Learned estimates of DFT results for materials that may not exist

At the ML-r2SCAN level, TiPdAl4 (F-43m) shows an interband imaginary permittivity ε″ at 0.75 eV of 38.